Zn3Ti2O8 (C2/c) was studied in ML-r2SCAN+U, where its K0 equals 120 GPa.
Within an ML model of a dielectric-dependent hybrid with spin–orbit coupling, β-Al0.75Ga1.25O3/β-AlGaO3 on β-Al1.25In0.25Ga0.5O3(010) (remark: this method failed a lab check) is found to have a conduction band offset Ec(β-AlGaO₃) − Ec(β-Al₀.₇₅Ga₁.₂₅O₃) of 0.32 eV.